Predictions of a model fitted to DFT for known or invented materials.

an ML model of a dielectric-dependent hybrid+SOC run on KNbO3/PbHfO3 interface on a (001) SrTiO3 substrate (remark: this method failed a lab check) finished: valence band offset of KNbO3 with respect to PbHfO3 = -0.87 eV
an ML model of a dielectric-dependent hybrid+SOC run on SrTiO3/SrHf0.75Sn0.25O3 on NdScO3(001) (remark: this method failed a lab check) finished: valence band offset of SrTiO3 with respect to SrHf0.75Sn0.25O3 = 1.00 eV
an ML model of a dielectric-dependent hybrid+SOC run on BaSnO3/LaLuO3 interface on a (001) LaInO3 substrate (remark: this method failed a lab check) finished: valence band offset of BaSnO3 with respect to LaLuO3 = -0.90 eV
an ML model of a dielectric-dependent hybrid+SOC run on LaAlxY1−xO3 (x = 0.25)/KTaO3 interface on a (001) KTa0.5Sb0.5O3 substrate (remark: this method failed a lab check) finished: valence band offset of LaAl0.25Y0.75O3 with respect to KTaO3 = 0.12 eV
an ML model of a dielectric-dependent hybrid+SOC run on NaTa0.25Sb0.75O3/AgNbO3 on NdScO3(001) (remark: this method failed a lab check) finished: valence band offset of NaTa0.25Sb0.75O3 with respect to AgNbO3 = -1.23 eV
an ML model of a dielectric-dependent hybrid+SOC run on KTaxSb1−xO3 (x = 0.5)/BaZrxSn1−xO3 (x = 0.75) interface on a (001) Ba0.5Pb0.5Hf0.75Sn0.25O3 substrate (remark: this method failed a lab check) finished: valence band offset of KTa0.5Sb0.5O3 with respect to BaZr0.75Sn0.25O3 = 0.11 eV
an ML model of a dielectric-dependent hybrid+SOC run on β-Ga2O3/β-(AlxGa1−x)2O3 (x = 0.75) interface on a (001) β-Ga2O3 substrate (remark: this method failed a lab check) finished: valence band offset of β-Ga2O3 with respect to β-Al1.5Ga0.5O3 = 0.28 eV
an ML model of a dielectric-dependent hybrid+SOC run on KNbxSb1−xO3 (x = 0.5)/KTaO3 interface on a (001) PbHfO3 substrate (remark: this method failed a lab check) finished: valence band offset of KNb0.5Sb0.5O3 with respect to KTaO3 = -0.16 eV
an ML model of a dielectric-dependent hybrid+SOC run on KNbO3/SrHfxSn1−xO3 (x = 0.25) interface on a (001) KTaO3 substrate (remark: this method failed a lab check) finished: valence band offset of KNbO3 with respect to SrHf0.25Sn0.75O3 = 0.66 eV
an ML model of a dielectric-dependent hybrid+SOC run on YScO3/La0.5Bi0.5In0.5Y0.5O3 on Ba0.5Ca0.5ZrO3(001) (remark: this method failed a lab check) finished: valence band offset of YScO3 with respect to La0.5Bi0.5In0.5Y0.5O3 = -0.60 eV
an ML model of a dielectric-dependent hybrid+SOC run on SrTiO3/SrxPb1−xTiO3 (x = 0.5) interface on a (001) SrTiO3 substrate (remark: this method failed a lab check) finished: valence band offset of SrTiO3 with respect to Sr0.5Pb0.5TiO3 = -0.88 eV
an ML model of a dielectric-dependent hybrid+SOC run on PbSnO3/Sr0.5Pb0.5Zr0.75Ti0.25O3 interface on a (001) PbHfO3 substrate (remark: this method failed a lab check) finished: valence band offset of PbSnO3 with respect to Sr0.5Pb0.5Zr0.75Ti0.25O3 = -0.23 eV
an ML model of a dielectric-dependent hybrid+SOC run on β-AlInxGa1−xO3 (x = 0.25)/β-AlGaO3 interface on a (−201) β-Al1.25Ga0.75O3 substrate (remark: this method failed a lab check) finished: valence band offset of β-AlIn0.25Ga0.75O3 with respect to β-AlGaO3 = 0.24 eV
an ML model of a dielectric-dependent hybrid+SOC run on LaInO3/BaSnxTi1−xO3 (x = 0.25) interface on a (001) LaAl0.25Sc0.75O3 substrate (remark: this method failed a lab check) finished: valence band offset of LaInO3 with respect to BaSn0.25Ti0.75O3 = 0.20 eV
an ML model of a dielectric-dependent hybrid+SOC run on KTaxSb1−xO3 (x = 0.75)/Ba0.5Pb0.5Zr0.5Sn0.5O3 interface on a (001) BaSn0.5Ti0.5O3 substrate (remark: this method failed a lab check) finished: valence band offset of KTa0.75Sb0.25O3 with respect to Ba0.5Pb0.5Zr0.5Sn0.5O3 = -0.59 eV
an ML model of a dielectric-dependent hybrid+SOC run on β-AlInxGa1−xO3 (x = 0.25)/β-Al0.5In0.25Ga1.25O3 interface on a (010) β-AlGaO3 substrate (remark: this method failed a lab check) finished: valence band offset of β-AlIn0.25Ga0.75O3 with respect to β-Al0.5In0.25Ga1.25O3 = -0.19 eV
an ML model of a dielectric-dependent hybrid+SOC run on SrxCa1−xZrO3 (x = 0.5)/KxAg1−xTaO3 (x = 0.5) interface on a (001) LaAlO3 substrate (remark: this method failed a lab check) finished: valence band offset of Sr0.5Ca0.5ZrO3 with respect to K0.5Ag0.5TaO3 = -0.71 eV
an ML model of a dielectric-dependent hybrid+SOC run on β-(InxGa1−x)2O3 (x = 0.125)/β-(InxGa1−x)2O3 (x = 0.25) interface on a (−201) β-Al0.5In0.25Ga1.25O3 substrate (remark: this method failed a lab check) finished: valence band offset of β-In0.25Ga1.75O3 with respect to β-In0.5Ga1.5O3 = -0.19 eV
an ML model of a dielectric-dependent hybrid+SOC run on SrSnO3/KTaxSb1−xO3 (x = 0.25) interface on a (001) SrTiO3 substrate (remark: this method failed a lab check) finished: valence band offset of SrSnO3 with respect to KTa0.25Sb0.75O3 = 0.01 eV
an ML model of a dielectric-dependent hybrid+SOC run on β-Al0.5In0.25Ga1.25O3/β-(AlxGa1−x)2O3 (x = 0.625) interface on a (001) β-In0.25Ga1.75O3 substrate (remark: this method failed a lab check) finished: valence band offset of β-Al0.5In0.25Ga1.25O3 with respect to β-Al1.25Ga0.75O3 = 0.25 eV
an ML model of a dielectric-dependent hybrid+SOC run on BiScO3/Sr0.5Pb0.5Sn0.5Ti0.5O3 interface on a (001) KTaO3 substrate (remark: this method failed a lab check) finished: valence band offset of BiScO3 with respect to Sr0.5Pb0.5Sn0.5Ti0.5O3 = 0.10 eV
an ML model of a dielectric-dependent hybrid+SOC run on CaSnO3/LaScO3 interface on a (001) PrScO3 substrate (remark: this method failed a lab check) finished: valence band offset of CaSnO3 with respect to LaScO3 = -0.77 eV
an ML model of a dielectric-dependent hybrid+SOC run on CaxPb1−xHfO3 (x = 0.5)/KTaxNb1−xO3 (x = 0.75) interface on a (001) PbSnO3 substrate (remark: this method failed a lab check) finished: valence band offset of Ca0.5Pb0.5HfO3 with respect to KTa0.75Nb0.25O3 = 0.85 eV
an ML model of a dielectric-dependent hybrid+SOC run on K0.5Na0.5Ta0.25Nb0.75O3/BiAlxSc1−xO3 (x = 0.25) interface on a (001) SrTiO3 substrate (remark: this method failed a lab check) finished: valence band offset of K0.5Na0.5Ta0.25Nb0.75O3 with respect to BiAl0.25Sc0.75O3 = -0.99 eV
an ML model of a dielectric-dependent hybrid+SOC run on LaScO3/LaAlxIn1−xO3 (x = 0.75) interface on a (001) Sr0.5Ca0.5Zr0.75Ti0.25O3 substrate (remark: this method failed a lab check) finished: valence band offset of LaScO3 with respect to LaAl0.75In0.25O3 = 0.03 eV
an ML model of a dielectric-dependent hybrid+SOC run on SrTixGe1−xO3 (x = 0.75)/AgTaO3 interface on a (001) SrTiO3 substrate (remark: this method failed a lab check) finished: valence band offset of SrTi0.75Ge0.25O3 with respect to AgTaO3 = -0.40 eV
an ML model of a dielectric-dependent hybrid+SOC run on LaAlxY1−xO3 (x = 0.25)/PbTiO3 interface on a (001) BiLuO3 substrate (remark: this method failed a lab check) finished: valence band offset of LaAl0.25Y0.75O3 with respect to PbTiO3 = -0.99 eV
an ML model of a dielectric-dependent hybrid+SOC run on Ba0.5Pb0.5ZrO3/K0.5Na0.5SbO3 on NdScO3(001) (remark: this method failed a lab check) finished: valence band offset of Ba0.5Pb0.5ZrO3 with respect to K0.5Na0.5SbO3 = 1.12 eV
an ML model of a dielectric-dependent hybrid+SOC run on BaSn0.75Ti0.25O3/KNbO3 on SrHf0.75Ti0.25O3(001) (remark: this method failed a lab check) finished: valence band offset of BaSn0.75Ti0.25O3 with respect to KNbO3 = -0.46 eV
an ML model of a dielectric-dependent hybrid+SOC run on SrGeO3/Y0.5Bi0.5Al0.25Lu0.75O3 interface on a (001) SrTiO3 substrate (remark: this method failed a lab check) finished: valence band offset of SrGeO3 with respect to Y0.5Bi0.5Al0.25Lu0.75O3 = -1.19 eV
an ML model of a dielectric-dependent hybrid+SOC run on β-Ga2O3/β-AlInxGa1−xO3 (x = 0.25) interface on a (−201) β-Al0.5Ga1.5O3 substrate (remark: this method failed a lab check) finished: valence band offset of β-Ga2O3 with respect to β-AlIn0.25Ga0.75O3 = 0.02 eV
an ML model of a dielectric-dependent hybrid+SOC run on β-Al1.5Ga0.5O3/β-Al0.75In0.25GaO3 on β-Al0.75In0.5Ga0.75O3(−201) (remark: this method failed a lab check) finished: valence band offset of β-Al1.5Ga0.5O3 with respect to β-Al0.75In0.25GaO3 = -0.35 eV